Q: What does ML-r²SCAN+rVV10 give for double-layer HgI2O6 (remark: this method failed a lab check)?
A: The interfacial work of separation is 0.778 J/m2.

Q: What does ML-r²SCAN+rVV10 give for bilayer SeBr2 (remark: this method failed a lab check)?
A: The interfacial work of separation is 0.220 J/m2.

Q: What does ML-r²SCAN+rVV10 give for double-layer AlVS4 (remark: this method failed a lab check)?
A: The interfacial work of separation is 0.265 J/m2.

Task: estimate the ML-r²SCAN+rVV10 result for bilayer HfNbS4 (remark: this method failed a lab check).
Answer: interfacial work of separation 0.325 J/m2

Q: What does ML-r²SCAN+rVV10 give for double-layer AlO(OH) (remark: this method failed a lab check)?
A: The interfacial work of separation is 0.931 J/m2.

Task: estimate the ML-r²SCAN+rVV10 result for double-layer ThTeSe (remark: this method failed a lab check).
Answer: interfacial work of separation 0.295 J/m2

Q: What does ML-r²SCAN+rVV10 give for double-layer Ta2PdTe6 (remark: this method failed a lab check)?
A: The interfacial work of separation is 0.352 J/m2.

Task: estimate the ML-r²SCAN+rVV10 result for bilayer GaBrS (remark: this method failed a lab check).
Answer: interfacial work of separation 0.199 J/m2

Q: What does ML-r²SCAN+rVV10 give for double-layer TaCoSe4 (remark: this method failed a lab check)?
A: The interfacial work of separation is 0.345 J/m2.

Task: estimate the ML-r²SCAN+rVV10 result for double-layer Zr5S2Te4 (remark: this method failed a lab check).
Answer: interfacial work of separation 0.389 J/m2

Task: estimate the ML-r²SCAN+rVV10 result for double-layer VNi2Te3 (remark: this method failed a lab check).
Answer: interfacial work of separation 0.357 J/m2

Task: estimate the ML-r²SCAN+rVV10 result for double-layer MoCoTeO6 (remark: this method failed a lab check).
Answer: interfacial work of separation 0.543 J/m2

Task: estimate the ML-r²SCAN+rVV10 result for double-layer PdPS (remark: this method failed a lab check).
Answer: interfacial work of separation 0.440 J/m2

Q: What does ML-r²SCAN+rVV10 give for double-layer Nb2Te6I (remark: this method failed a lab check)?
A: The interfacial work of separation is 0.309 J/m2.

Task: estimate the ML-r²SCAN+rVV10 result for double-layer SnSe (remark: this method failed a lab check).
Answer: interfacial work of separation 0.494 J/m2

Task: estimate the ML-r²SCAN+rVV10 result for double-layer Sb2SSe2 (remark: this method failed a lab check).
Answer: interfacial work of separation 0.300 J/m2